1. strontium magnesium copper fluoride (SrMgCuF$_6$) (space group No. 163): ML-r²SCAN+U (remark: without LO-TO splitting) highest-frequency Γ mode without LO–TO splitting 522 cm⁻¹
2. CrLi$_2$TeO$_6$ (space group No. 1): ML-r²SCAN+U predicted band gap E$_g$ 0.88 eV
3. Sb (0001)/Zr-terminated SrZrO$_3$ (010) (orthorhombic perovskite structure) stack: ML-r²SCAN+rVV10 (remark: this method failed a lab check) work of separation (WoS) 0.41 J m-2
4. amorphous Si$_{0.8}$Ge$_{0.2}$O$_{1.8}$/GaN gate stack: ML-r²SCAN with hybrid band edges (remark: a learned potential made the glass; this method failed a lab check) conduction band discontinuity (insulator relative to the semiconductor) 3.06 eV